## GaSb₀.₄₃₇₅As₀.₅₆₂₅/Si heterostructure, strained to GaP (001)
ML-HSE06 with spin–orbit coupling results
remark: this method failed a lab check
valence band step from Si to GaAs₀.₅₆₂₅Sb₀.₄₃₇₅: 1.07 eV

## Al₂BeCs₂Se₆Si (P1̄), cesium vacancy (VCs)
ML-hybrid DFT (HSE06) results
remark: further charges may be stable
(0/−1) CTL above the VBM: 0.56 eV

## AlRbTe₂ (R3̄m), (101̄4) surface plane
ML-DFT (r2SCAN) results
ionization potential (IP): 4.43 eV

## Co(0001) on Y2SiO5(001) (X2 oxyorthosilicate structure)
ML-r²SCAN+rVV10 with HSE06 band edges results
n-type barrier height: 3.24 eV

## NaCaSn3GeAs4 (R-3m), (0001) surface
ML-r²SCAN+rVV10 results
γ_surf: 0.48 J m⁻²

## AlSb(001) covered by VPd₃
ML-r²SCAN with HSE06 band edges results
remark: this method failed a lab check
n-type barrier height: 1.03 eV

## InAl3N4 (P-43m), N on Al's site
ML-hybrid DFT (HSE06) results
remark: further charges may be stable
(0/−1) CTL above the VBM: 2.56 eV

## PtTeO3 (I212121)
ML-DFT (r2SCAN) results
predicted band gap: 1.27 eV